Output of a DFT surrogate for real and hypothetical materials (not simulated directly):

Calculations on MnSnTeO₆ in P321, No. 150 with ML-r2SCAN+U yield a ΔH_f of -1.69 eV per atom.

With ML-DFT-r2SCAN, we obtain for amorphous Nb74B17La9 (remark: a learned potential made the glass) a mass density (ρ) of 7.63 g cm⁻³.